Estimates, from a fitted model

Columns: ML-estimated formation enthalpy [eV/atom]; ML-estimated melting point [K]
SrAs₇ | -0.30, 921
Rb9Ce6N9O5 | -1.58, 1251
OTl₃ | -0.41, 722
SrSn3 [Pm-3m] | -0.49, 951
Li2Ce9Ga5Ni3Se25 | -1.48, 1389
SiGeO₄ | -2.56, 1429
CaNa₂Ge₅O₁₂ | -2.20, 1405
K₄SO₅ | -2.03, 1009
Co₂InMg | -0.06, 1314
SrP₃ | -0.73, 1315
AlSc₂F₉ | -4.12, 1528
CdC₂In₂ | 0.54, 1075
In₃Hf₂Gd₂ | -0.48, 1635
Sc2.25In0.75Se4 | -1.60, 1589
NbH₃ | -0.08, 950
MnCe₆ | -0.07, 751